ZnNa₂SiTe₂Se₂ in C2, (201̄)-oriented surface
functional: ML-r2SCAN meta-GGA
r²SCAN ΔE_ads(N): 1.3 eV

AlZr₂Ge in P6₃/mmc, (101̄0)-oriented surface
functional: ML-RPBE
DFT-RPBE CO adsorption energy: -1.4 eV

Cs2AuSi in R3m, (11-20) surface
functional: ML-RPBE
DFT-RPBE CO adsorption energy: -0.4 eV

PdYGe₃ in P6₃/mmc, (112̄8)-oriented surface
functional: ML-RPBE
DFT-RPBE OH adsorption energy: -0.9 eV

SnPd₂Ba₅ in I4/mcm, (001)-oriented surface
functional: an ML model of the study of adsorption in HSE06 (starting from r²SCAN's structures)
E_ads of CO (HSE06): -1.2 eV

nickel (Ni) in Fm3̄m, (111)-oriented surface
functional: ML-RPBE
DFT-RPBE CH₃ adsorption energy: 0.8 eV

ordered Cd₀.₅Mg₀.₅S in Pm3̄n, (111)-oriented surface
functional: ML-RPBE
DFT-RPBE adsorption energy E_ads of C: 4.7 eV

Cu6AlS2 in C2, (10-1) surface
functional: ML-RPBE
DFT-RPBE CO adsorption energy: -0.6 eV

ErTa2Nb12Si3N13 in R-3m, (01-18) surface
functional: ML-RPBE
DFT-RPBE adsorption energy E_ads of H: -0.7 eV

B3 calcium selenide, (110)-oriented surface
functional: an ML model of the study of adsorption in HSE06+D4 (starting from r²SCAN's structures)
energy of adsorption of oxygen from D4-corrected HSE06: 1.3 eV

Zn₂FeU in P2₁/m, (101̄)-oriented surface
functional: ML-RPBE
DFT-RPBE CO adsorption energy: -1.2 eV

ZrHf₂SbS₂ in R3̄m, (101̄1)-oriented surface
functional: ML-r2SCAN meta-GGA
E_ads of H₂O (r2SCAN): -1.1 eV